# Output of a DFT surrogate for materials that may not exist

Crystal  Symmetry  System  Functional  Remark  Result
SiO$_2$/HfO$_2$ (amorphous, oxide dipole layer with Lu/Ga = 50/50)  -  -  ML-DFT (r2SCAN)  a learned potential made the glass; this method failed a lab check; the HfO2 is largely crystalline  Vth change -0.083 V
tetragonal Ba-Mg-Zn compound Ba$_5$Mg$_4$Zn$_4$  No. 87  -  ML-DFT (r2SCAN)  -  bulk elastic modulus 21.7 GPa
Cs2LiTlAsP  Pbam  (010) surface  ML-r2SCAN+rVV10  -  valence band maximum below the vacuum level 1.67 eV
trigonal calcium iodide  No. 164  (0001) slab  ML-r2SCAN+rVV10  -  valence band maximum below the vacuum level 6.96 eV
trigonal barium zinc plutonium oxide Ba$_3$ZnPu$_2$O$_9$  No. 150  T/K = 300  ML-DFT (r2SCAN)  -  monoisotopic lattice thermal conductivity 1.96 W/mK
orthorhombic CdAg$_2$GeS$_4$  No. 38  -  ML-evGW0  -  estimated band gap 1.95 eV
tetragonal K-Mg-In-Bi compound K$_4$Mg$_3$In$_8$Bi  No. 129  -  ML-r2SCAN+rVV10  -  intraband plasma frequency 3.28 eV
tetragonal platinum chromium hafnium oxide PtCrHfO$_6$  No. 102  T/K = 300  ML-r2SCAN+U  -  monoisotopic lattice thermal conductivity 10.5 W/mK
Pnma Ca3AsN(001) on P21/m Bi2In4S9(100)  -  -  ML-r2SCAN+rVV10 with HSE06 band edges  -  valence-band edge of the film above that of the substrate 2.15 eV
monoclinic lanthanum tungsten carbide La$_2$W$_2$C$_3$  No. 14  -  ML-DFT (r2SCAN)  -  modulus of rigidity 75 GPa
a-GeAsS (atomic ratio Ge:As:S = 10:6:84)  -  -  ML-DFT (r2SCAN)  a learned potential made the glass  ε$_s$ 5.35
cubic tin magnesium hydride Sn$_3$MgH$_4$  No. 225  -  ML-DFT (r2SCAN)  -  modulus of rigidity 12.9 GPa
monoclinic AgVO$_5$As  No. 14  -  ML-r2SCAN+U  -  bulk elastic modulus 101 GPa
hexagonal WS$_2$ (0001)/orthorhombic Y$_3$TaO$_7$ (100)  -  -  ML-r2SCAN+rVV10 with HSE06 band edges  -  valence-band edge of the film above that of the substrate 0.40 eV
tetragonal PtPdSnBa$_3$Cs$_3$  No. 99  -  ML-DFT (r2SCAN)  -  electrical resistivity at 300 K 60 uOhm cm
CaSi$_2$/GaN (000-1) interface  -  -  ML-r2SCAN with HSE06 band edges  this method failed a lab check  E$_c$ − E$_F$ at the interface 0.58 eV